Compound; Theory; Remark; Work of separation [J/m²]
cubic GeTe(100)/TbAs(100) interface; ML-r2SCAN+rVV10; this method failed a lab check; 0.82
cubic C(110)/NaBiO3(0001) interface; ML-r2SCAN+rVV10; this method failed a lab check; 0.50
FeAs2(010)/Cu2ZnSnS4(100) interface, lattice match 2; ML-r2SCAN+rVV10; this method failed a lab check; 1.17
SiGe(110)/InPS4(100) interface; ML-r2SCAN+rVV10; this method failed a lab check; 1.02
R-3m RbHoO2(10-14) on Pca21 ZrO2(110), fit 2; ML-r2SCAN+rVV10; this method failed a lab check; 1.55
R-3m Ca2AsI(0001) on F-43m AlAs(111)A, fit 3; ML-r2SCAN+rVV10; this method failed a lab check; 0.46
Na(110)/MgO(100) interface; ML-r2SCAN+rVV10; this method failed a lab check; 0.29
TmIn3(111)/V3Si(100) interface; ML-r2SCAN+rVV10; this method failed a lab check; 2.60
4H SiC(11-20) on Fd-3m C(110), fit 2; ML-r2SCAN+rVV10; this method failed a lab check; 3.91
Fm-3m SnF3(110) on P21/m TiS3(001); ML-r2SCAN+rVV10; this method failed a lab check; 0.14
Al(110)/GdGaO3(100) interface; ML-r2SCAN+rVV10; this method failed a lab check; 1.75
YPO4(100)/ZrMo2O8(11-1) interface; ML-r2SCAN+rVV10; this method failed a lab check; 1.07